Machine-learning estimates, not calculations

At the ML-predicted HSE06 level, a defect pair of Be at the Al position and Y at the Al position in α-Al2O3 [R-3c] shows an association energy for E_F at the CBM (energy released on pairing) of 0.27 eV.

At the estimated HSE06 level, Cl on C's site next to Sc on C's site in 3C-SiC [F-43m] shows an association energy for E_F at midgap (energy released on pairing) of 1.21 eV.